Machine-learning estimates, not calculations

Imma BaAg2(011) on P-6m2 TaN(10-11) by ML-predicted r2SCAN+rVV10 → work of separation 1.81 J/m²
tetragonal Ba2SnO4 (001)/matlockite-type PbBrF (001) by ML-predicted r2SCAN+rVV10 → work of separation 0.32 J/m²
MAX-phase Zr2InN (0001)/rhombohedral GaF3 (10-14) by ML-predicted r2SCAN+rVV10 (remark: this method failed a lab check: work of separation) → work of separation 3.64 J/m²
β-W (110)/hexagonal Ti5Si3 (10-10) by ML-predicted r2SCAN+rVV10 → work of separation 5.49 J/m²
fcc Pd (100)/orthorhombic ZnGeN2 (100) by ML-predicted r2SCAN+rVV10 (remark: this method failed a lab check: work of separation) → work of separation 2.57 J/m²
hexagonal C (0001)/D0a TaNi3 (001) by ML-predicted r2SCAN+rVV10 → work of separation 0.9 J/m²
cubic ZrRh3 (100)/rock-salt LiF (100) by ML-predicted r2SCAN+rVV10 (remark: this method failed a lab check: work of separation) → work of separation 0.89 J/m²
cubic PrB6 (111)/fcc Ag (110) by ML-predicted r2SCAN+rVV10 → work of separation 1.4 J/m²
Pnma NiGe(001) on R-3m RbLaO2(10-14) by ML-predicted r2SCAN+rVV10 (remark: this method failed a lab check: work of separation) → work of separation 0.98 J/m²
P63/mmc Ru(10-10) on R-3m RbTbS2(10-11) by ML-predicted r2SCAN+rVV10 (remark: this method failed a lab check: work of separation) → work of separation 1.38 J/m²
Fm-3m Rh(110) on R-3m Ca2AsI(0001) by ML-predicted r2SCAN+rVV10 (remark: this method failed a lab check: work of separation) → work of separation 0.91 J/m²
orthorhombic Cu2CdGeS4 (110)/tetragonal PtS (110) by ML-predicted r2SCAN+rVV10 → work of separation 0.93 J/m²
trigonal PtSe2 (0001)/rhombohedral BaTiF6 (01-12) by ML-predicted r2SCAN+rVV10 (remark: this method failed a lab check: work of separation) → work of separation 0.19 J/m²
fcc Pt (111)/cubic LaSb (100) by ML-predicted r2SCAN+rVV10 → work of separation 2.62 J/m²
bcc Cr (100)/tetragonal CuAl2 (110) by ML-predicted r2SCAN+rVV10 → work of separation 3.15 J/m²
P4/mbm Ta3B2(110) on Pm-3m Sc3InN(110) by ML-predicted r2SCAN+rVV10 → work of separation 3.08 J/m²